All values below are estimates from a machine-learned model of what the named method would give, not calculations or measurements. Some random noise has been added.

System: a single sodium interstitial sitting between the TiAl film and the Si(110) surface (remark: an idealized interface); functional: ML-predicted r²SCAN; best-site segregation energy: -2.40 eV.
System: antimony on a host lattice site at the plane of contact between Yb and Si(110) (remark: an idealized interface); functional: ML-predicted r²SCAN; dopant segregation energy (positive if the dopant prefers the semiconductor interior to every interface site): -1.4 eV.
Note on the defect in germanium (Ge) made by adding an interstitial lithium atom to the dopant-decorated vacancy BV: incremental binding energy (separate cluster and interstitial minus the combined complex, all neutral) with ML-predicted HSE06 is 2.2 eV.
Checked the ML-predicted r²SCAN relaxed adhesion energy (work per area to split the interface, minimized over which surface keeps the impurity) for an interface holding 8.8 zirconium atoms per square nanometre between Cr(110) and MgO(001) (rock salt structure) (remark: not checked against measurements) and got about 0.86 J m⁻².
This section concerns zinc at an interstitial site where V<sub>5</sub>Si<sub>3</sub> (relaxed from COD 1539602) meets SiGe(110) (remark: an idealized interface), whose interface segregation energy (referenced to the dopant inside the semiconductor, negative if the best interface site attracts it) in ML-predicted r²SCAN is about -2.5 eV.
Density functional theory with ML-predicted r²SCAN puts the dopant segregation energy (best interface site relative to the semiconductor interior, negative if the interface is preferred) for the manganese interstitial at the junction of YSb (rock salt) and Si(111) (remark: an idealized interface) at -1.4 eV.
ML-predicted r²SCAN solute segregation energy (energy with the dopant at its preferred interface site less that with it in the semiconductor) for a substitutional antimony atom where CuGa<sub>2</sub> meets Si(111) (remark: an idealized interface): -1.2 eV.
For the Zn_i defect at the interface of Si(001) with an overlayer of Na (remark: an idealized interface), the interfacial segregation energy at the ML-predicted r²SCAN level of theory is -2.1 eV.
If you need the complex binding energy (energy cost of separating the pair) for neutral pair from neutral constituents for the complex formed by H at an interstitial site and F at an interstitial site in zircon-type O4SiZr, ML-predicted HSE06 gives 5.0 eV.
The ML-predicted r²SCAN data give the bulk-to-interface transfer energy (dopant energy at the best interface site minus that in the semiconductor) for a single gold interstitial at the buried interface of V<sub>3</sub>Ge-covered SiGe(001) (remark: an idealized interface) as -2.5 eV.
The impurity-modified work of separation for TiO<sub>2</sub>(101) (rutile structure) coated with CoAl(110), with an amount of sulfur equivalent to 0.39 ML at the boundary (remark: not checked against measurements), according to ML-predicted r²SCAN, is 0.0 J m⁻².
Note that the ML-predicted r2SCAN+rVV10 relaxed separation work (lower of the values for leaving the impurity on the film or on the substrate) for Pb(111)/B-terminated TaB<sub>2</sub>(0001) (aluminium diboride structure) with an amount of boron equivalent to 0.71 ML between film and substrate (remark: this method has passed no lab check, and failed one on pairs that react) is about 1.0 J m⁻².
The value we adopt for the ML-predicted HSE06 binding energy (positive if they attract) (between neutral defects) of Y on Si's site next to Zr on Si's site in zinc-blende SiGe (F-43m, an ordered alloy) is 1.86 eV.
Entry for a monovacancy with one Bi and three Se substituted in its first shell in diamond-cubic Ge (Fd-3m) (remark: all defects neutral): ML-predicted HSE06 total cluster binding energy = about 8.1 eV.
